{"formula": "Ag(111) on Sr-terminated SrSnO3(010)", "xc": "ML-r2SCAN+rVV10 with HSE06 band edges", "electron barrier [eV]": 1.04}
{"formula": "Pt(111) on ZnWO4(010) (wolframite structure)", "xc": "ML-r2SCAN+rVV10 with HSE06 band edges", "electron barrier [eV]": 1.29}
{"formula": "Ga(010) on PbO(001)", "xc": "ML-r2SCAN+rVV10 with HSE06 band edges", "electron barrier [eV]": 1.09}
{"formula": "Cu3Au(111) on CaTiO3(001)", "xc": "ML-r2SCAN+rVV10 with HSE06 band edges", "electron barrier [eV]": 0.36}
{"formula": "Rh(111) on Sr-terminated SrHfO3(101)", "xc": "ML-r2SCAN+rVV10 with HSE06 band edges", "electron barrier [eV]": 2.91}
{"formula": "CuZn(110) on KCl(110) (rock salt structure)", "xc": "ML-r2SCAN+rVV10 with HSE06 band edges", "electron barrier [eV]": 2.99}
{"formula": "Cr(110) on β-gallia-type Ga2O3(010)", "xc": "ML-r2SCAN+rVV10 with HSE06 band edges", "electron barrier [eV]": 0.50}
{"formula": "Ir(001) on Nb2O5(100) (B-type pentoxide structure)", "xc": "ML-r2SCAN+rVV10 with HSE06 band edges", "electron barrier [eV]": 0.94}
{"formula": "CuZn(110) on Y2Si2O7(111) (thortveitite structure)", "xc": "ML-r2SCAN+rVV10 with HSE06 band edges", "electron barrier [eV]": 2.58}
{"formula": "NiAl(110) on rutile-type TiO2(101)", "xc": "ML-r2SCAN+rVV10 with HSE06 band edges", "electron barrier [eV]": 0.39}
{"formula": "Ag(001) on BaF2(111)", "xc": "ML-r2SCAN+rVV10 with HSE06 band edges", "electron barrier [eV]": 3.38}
{"formula": "Os(0001) on CdF2(111)", "xc": "ML-r2SCAN+rVV10 with HSE06 band edges", "electron barrier [eV]": 0.74}
{"formula": "Fe(110) on LaAlO3(10−14)", "xc": "ML-r2SCAN+rVV10 with HSE06 band edges", "electron barrier [eV]": 1.34}
{"formula": "Co(0001) on zinc blende-type BN(110)", "xc": "ML-r2SCAN+rVV10 with HSE06 band edges", "electron barrier [eV]": 3.02}
{"formula": "Ni(111) on Y2Si2O7(111)", "xc": "ML-r2SCAN+rVV10 with HSE06 band edges", "electron barrier [eV]": 2.54}
{"formula": "Nb(110) on corundum-type Ga2O3(11−20)", "xc": "ML-r2SCAN+rVV10 with HSE06 band edges", "electron barrier [eV]": 0.30}